Approximate values from a learned model (not first-principles results)

1. Cu2CSe3 [R-3m, No. 166]: ML-DFT-r2SCAN mean linear thermal expansion at 300 K 16.8 ppm/K
2. ZnCu2SiS4 [I-42m, No. 121], T = 300 K: ML-DFT-r2SCAN isotopically pure lattice thermal conductivity 7.8 W/(m K)
3. MgSiAsTe [I212121, No. 24], C interstitial (C(i)): an ML model of the study of a defect (r²SCAN, against HSE06's band edges) (remark: further charges may be stable) defect's formation energy in mid-gap, under the growth that favours it 3.76 eV
4. Ni11Zn2Sb11O14 [R-3m, No. 166]: ML-DFT-r2SCAN formation energy -0.89 eV/atom
5. a-Si0.392C0.608:H (21 at.% H, density 2.124 g/cm³): ML-r²SCAN+rVV10 (remark: a learned potential made the glass) formation energy 0.22 eV/atom
6. ScIr2/ZnSe(001) stack: ML-DFT-r2SCAN interface energy 0.17 J/m²
7. RhIr4CuMn2O16 [C2/m, No. 12]: ML-DFT-HSE06 predicted band gap 0.00 eV
8. CuSmBaS3 [Cmcm, No. 63]: ML-DFT-r2SCAN mean electron effective mass 0.61 m_e
9. Ru2Pu2Ca2Ba8O19 [P1, No. 1]: ML-r²SCAN+U shear modulus 48.0 GPa
10. Al3NiZr2 [R-3m, No. 166]: ML-DFT-r2SCAN shear modulus 93 GPa
11. cubic Cs2SnCl6(110) with a hexagonal Pt2Si3(0001) overlayer: ML-r²SCAN+rVV10 with HSE06 band edges (remark: this method failed a lab check) electron barrier 0.36 eV
12. CrLiGe2O6 [R-3, No. 148], (10-14)-oriented surface: ML-r²SCAN+U surface energy 1.14 J/m2